Surrogate-model predictions

## monoclinic HfO2 (P21/c), nearest-neighbor pair of an extra, interstitial Be atom and Ta at a Hf site
ML-predicted HSE06 results
complex binding energy, Ta_Hf(+1) + Be_i(+2) → Ta_Hf–Be_i(+3): -0.35 eV

## rutile GeO2 (P42/mnm), Se_O-Zn_Ge complex
ML-HSE06 results
binding energy (positive if they attract) (Se_O(+2) + Zn_Ge(0) → Se_O–Zn_Ge(+2)): 3.13 eV